Estimates for ideal, clean interfaces

formula; functional; remark; work of separation W_sep [J m-2]
Nb5N6 (0001) [P63/mcm] covered by CoSn2 (100) [I4/mcm]; surrogate r²SCAN+rVV10; -; 1.95
Ca(111) on NbN(110) (rock salt structure); surrogate r²SCAN+rVV10; this method has passed no lab check, and failed one on pairs that react; 2.93